Estimated by a model fitted to DFT

Crystal, Theory, Remark, Result
Fm-3m RbF(100) on Fm-3m AgCl(100), ML-r²SCAN+rVV10, -, work of separation per unit area 0.4 J m⁻²
Pb(111) on Y2Si2O7(110) (thortveitite structure), ML-r²SCAN+rVV10, this method failed a lab check: a work of adhesion's change between two substrates, interface separation energy 0.5 J m⁻²